About these data: all values are estimated by a machine-learned model of the named method and are neither calculated nor measured. Some random noise has been added.

For Mg on Ge's site next to interstitial Zr in diamond-cubic Ge (Fd-3m), ML-estimated hybrid DFT (HSE06) gives the binding energy E_b (neutral pair from neutral constituents, energy released on pairing) as 2.0 eV.
We report the ML-estimated DFT (r2SCAN) segregation energy per atom (most stable interface position minus a position inside the semiconductor) for an extra tungsten atom between lattice sites at the Ni$_2$Si/SiGe(110) interface (remark: an idealized interface) as about -2.4 eV.
For the binding energy of the complex (neutral pair from neutral constituents, positive if bound) for the Mn–B complex (Mn_i–B_i) in zinc-blende cadmium telluride (F-43m), the ML-estimated hybrid DFT (HSE06) value is about 3.0 eV.
If ML-estimated DFT (r2SCAN) is used for the W_i defect placed at the Yb (fcc)-on-Si(111) interface (remark: an idealized interface), the resulting segregation energy per dopant atom is -0.9 eV.
